Compound	Symmetry	System	Functional	Result
Cu3Pt4	P2/m	(110) surface	ML-RPBE	RPBE-calculated oxygen adsorption energy ΔE_O* 1.17 eV
orthorhombic Hf3Mn2Si3 (hafnium manganese silicide)	No. 63	(010) face	ML-RPBE	RPBE-calculated hydrogen adsorption energy ΔE_H* -0.50 eV
monoclinic Ti2Ta4C3As3	No. 15	(31-1) face	ML-r²SCAN	E_ads(F) from r2SCAN -1.88 eV
tetragonal Pd2AuGa intermetallic	No. 129	(001) face	ML-RPBE	RPBE-calculated oxygen adsorption energy ΔE_O* 2.65 eV